{"formula": "rhombohedral RhGd2SbO7", "sg": "R3, #146", "xc": "ML-r²SCAN", "compression modulus [GPa]": 178}
{"formula": "triclinic NbTiSbO6", "sg": "P-1, #2", "xc": "ML-r²SCAN", "CBM effective mass [mₑ]": 3.3}
{"formula": "orthorhombic Y4La3Ba2Ge3S15", "sg": "Cmc21, #36", "xc": "ML-r2SCAN+rVV10", "compression modulus [GPa]": 60}
{"formula": "cubic BP (boron monophosphide)", "sg": "F-43m, #216", "case": "at 300 K", "xc": "ML-r²SCAN", "k_L (no isotope scattering) [W m-1 K-1]": 323}
{"formula": "non-crystalline (SiO2)0.65(La2O3)0.274(TiO2)0.076", "xc": "an ML model of a learned potential", "mass density ρ_m [g/cm^3]": 4.27}
{"formula": "sodium iodide (110) (Fm-3m)/BaMoO3(100) (Pm-3m) interface", "xc": "ML-r2SCAN+rVV10", "remark": "this method failed a lab check", "separation work [J m-2]": 0.65}
{"formula": "trigonal Mo2ScRbO8", "sg": "P-3m1, #164", "xc": "ML-r²SCAN", "ε_∞": 3.01}
{"formula": "GaAs/In0.125Ga0.875P on Al0.125Ga0.875P(001)", "xc": "ML-HSE06 with spin–orbit coupling", "remark": "this method failed a lab check", "valence band discontinuity ΔE_v (positive if higher in GaAs) [eV]": 0.65}